Machine-learning estimates, not calculations

estimated r2SCAN+rVV10 gives Sb(0001) in contact with wurtzite-type BeO(101̄0) (remark: this method failed a lab check: a work of adhesion's change between two substrates) a work of separation W_sep of 0.28 J/m^2.